Machine-learning estimates, not calculations

Q: What does estimated r2SCAN+rVV10 give for Al(111) on WO3(010) (monoclinic tungsten trioxide structure) (remark: this method failed a lab check: a work of adhesion's change between two substrates)?
A: The W_sep is 1.63 J/m2.

Task: estimate the estimated r2SCAN+rVV10 result for Pm-3m SrTl(100) on I-42m Cu2CdSnS4(001) (remark: this method failed a lab check: work of separation).
Answer: W_sep 2.38 J/m2

Task: estimate the estimated r2SCAN+rVV10 result for Fm-3m La(111) on Fd-3m C(110) (remark: this method failed a lab check: work of separation).
Answer: W_sep 3.89 J/m2

Q: What does estimated r2SCAN+rVV10 give for a SmRh(110) [Pm-3m]/Fe(110) [Im-3m] stack?
A: The W_sep is 3.37 J/m2.

Task: estimate the estimated r2SCAN+rVV10 result for a Pd3Te2(010) [Cmcm]/ZrW2(110) [Fd-3m] stack.
Answer: W_sep 3.95 J/m2

Task: estimate the estimated r2SCAN+rVV10 result for a Ti5Si3(10-10) [P63/mcm]/Hf5Te4(110) [I4/m] stack.
Answer: W_sep 2.45 J/m2

Q: What does estimated r2SCAN+rVV10 give for the Na2O(110) (antifluorite structure)/Zr(0001) interface (remark: this method failed a lab check: a work of adhesion's change between two substrates)?
A: The W_sep is 1.86 J/m2.

Q: What does estimated r2SCAN+rVV10 give for a ScPdSb(100) [F-43m]/Ag2SiS3(001) [P21/c] stack?
A: The W_sep is 1.45 J/m2.

Task: estimate the estimated r2SCAN+rVV10 result for a TaB2(10-12) [P6/mmm]/Na3Sb(0001) [P63/mmc] stack (remark: this method failed a lab check: work of separation).
Answer: W_sep 1.34 J/m2

Task: estimate the estimated r2SCAN+rVV10 result for an Y4C5(100) [Pbam]/PtGe(011) [Pnma] stack.
Answer: W_sep 2.27 J/m2

Task: estimate the estimated r2SCAN+rVV10 result for Pna21 BiInO3(100) on F-43m ZnSe(110).
Answer: W_sep 0.96 J/m2

Q: What does estimated r2SCAN+rVV10 give for a Zr(0001) [P63/mmc]/PtTe(0001) [R-3m] stack?
A: The W_sep is 2.43 J/m2.

Task: estimate the estimated r2SCAN+rVV10 result for the Zr-terminated CaZrO3(010) (orthorhombic perovskite structure)/Be(0001) interface (remark: this method failed a lab check: a work of adhesion's change between two substrates).
Answer: W_sep 1.46 J/m2

Q: What does estimated r2SCAN+rVV10 give for the OsB2(210) (ruthenium diboride structure)/Zr(0001) interface (remark: this method has passed no lab check, and failed one on pairs that react)?
A: The W_sep is 4.73 J/m2.

Q: What does estimated r2SCAN+rVV10 give for an YB2(10-10) [P6/mmm]/Sn(100) [I41/amd] stack?
A: The W_sep is 2.28 J/m2.

Q: What does estimated r2SCAN+rVV10 give for a LaAsTe(001) [Pnma]/TiS3(001) [P21/m] stack?
A: The W_sep is 0.49 J/m2.